Within ML-r2SCAN meta-GGA, Au$_2$MnAl (space group P4/mmm) is found to have a quasi-static Q$_{LSPR}$ (−ε$_1$/ε$_2$) at 633 nm of 0.3.
Within ML-r2SCAN meta-GGA, Mg3IrPd2 (space group Cmmm) is found to have a quasi-static Q$_{LSPR}$ (−ε$_1$/ε$_2$) at 633 nm of 0.6.
Sc$_2$Cr$_4$Co$_3$C$_3$ (space group C2/c) was studied in ML-r2SCAN meta-GGA, where its quasi-static Q$_{LSPR}$ (−ε$_1$/ε$_2$) at 633 nm equals 0.1.
Within ML-r2SCAN meta-GGA, MgTeAl (space group P-62m) is found to have a quasi-static Q$_{LSPR}$ (−ε$_1$/ε$_2$) at 633 nm of 0.0.